# A fitted model's guesses for known or invented materials (not first-principles results)

Compound	Space group	Case	Functional	Valence band maximum below the vacuum level [eV]
C16H14ClNO4	No. 2	(032)-oriented surface, from the bulk band edges	ML-DFT-HSE06	6.1